Estimated by a model fitted to DFT

compound; space group; system; method; result
bixbyite Y2O3; -; Ge on Y's site next to Nb on Y's site; ML-HSE06; binding energy of the complex formed via Ge_Y(+1) + Nb_Y(+2) → Ge_Y–Nb_Y(+3) 0.12 eV
wurtzite BeO; -; N interstitial directly beside substitutional W on the Be site; ML-estimated HSE06; binding energy (positive if they attract) (between neutral defects) 4.81 eV
m-ZrO2; -; Hf occupying one Zr site adjacent to Zn occupying one Zr site; ML-estimated HSE06; binding energy (positive if they attract) (between neutral defects) 0.07 eV
diamond cubic Si; Fd-3m; Pt on the Si sublattice paired with a single Au atom replacing Si at nearest-neighbour distance; surrogate HSE06; fixed-charge binding energy (q = -1) 1.59 eV
monoclinic HfO2; -; In occupying one Hf site as a nearest neighbour of the Mn interstitial; ML-HSE06; binding energy of the complex formed via In_Hf(-1) + Mn_i(0) → In_Hf–Mn_i(-1) 0.25 eV
diamond-cubic Ge; Fd-3m; B on the Ge sublattice directly beside a single F interstitial; surrogate HSE06; pair binding energy (B_Ge(-1) + F_i(+1) → B_Ge–F_i(0)) 0.72 eV
zinc-blende ZnSe; F-43m; I on Se's site next to Li on Zn's site; estimated HSE06; pair binding energy for a Fermi level at mid-gap 0.66 eV
β-Si3N4; -; H_i defect paired with a single Sc atom replacing Si at nearest-neighbour distance; ML-HSE06; binding energy (positive if they attract) (Fermi level at the valence band's top) 0.72 eV
hafnon (HfSiO4); -; complex of a lanthanum atom occupying a hafnium site and substitutional scandium on the hafnium sublattice; surrogate HSE06; binding energy (positive if they attract) (La_Hf(+1) + Sc_Hf(0) → La_Hf–Sc_Hf(+1)) 0.37 eV
bixbyite In2O3; Ia-3; substitutional Mg on the In site in the first coordination shell of the Cl interstitial; ML-predicted HSE06; binding energy (positive if they attract) (Fermi level at the host's own trapped hole's level) 0.36 eV
4H-SiC; -; W_Si substitutional defect and the Lu_C substitutional defect side by side; ML-estimated HSE06; binding energy (positive if they attract) (Lu_C(+2) + W_Si(+2) → Lu_C–W_Si(+4)) -0.26 eV
2H-MoS2; -; Ag_Mo-Zr_Mo pair; surrogate HSE06; energy lowering upon pairing, Ag_Mo(0) + Zr_Mo(-2) + h⁺ → Ag_Mo–Zr_Mo(-1) 0.72 eV
bulk 2H-WSe2; -; K_W substitution beside substitutional In on the W sublattice; surrogate HSE06; defect-pair binding energy for In_W(-1) + K_W(0) → In_W–K_W(-1) 1.01 eV
α-quartz SiO2; -; Be on Si's site next to C on O's site; ML-HSE06; equilibrium binding energy at mid-gap 2.66 eV
wurtzite GaN; -; Te on the N site next to an Y_Ga substitution; ML-estimated HSE06; complex binding energy with E_F at the valence band's top 0.17 eV
zinc-blende ZnS; F-43m; Cl_S-Ti_Zn complex; ML-HSE06; binding energy (positive if they attract) (Cl_S(+1) + Ti_Zn(-1) → Cl_S–Ti_Zn(0)) 0.94 eV